Properties predicted by machine learning for possibly hypothetical materials (not first-principles results)

R-3m NaLuS2(10-14) on Pnna BiTaO4(010) / ML-r2SCAN+rVV10 (remark: this method failed a lab check) / interfacial work of separation 0.77 J/m^2
Cu3PSe3S (Cm, no. 8), interstitial H atom / an ML model of the study of a defect (r2SCAN, against HSE06's band edges) (remark: further charges may be stable) / E_form (mid-gap Fermi level, growth conditions favoring the defect) 1.72 eV
Ti4MgCN4 (Pna2_1, no. 33) / ML-r2SCAN / resistivity ρ at 300 K 33.0 μΩ-cm
GeO2 (P3121), V on Ge's site, in the growth that favours it most / ML-r2SCAN with HSE06 band edges (remark: further charges may be stable) / defect formation energy at mid-gap -0.02 eV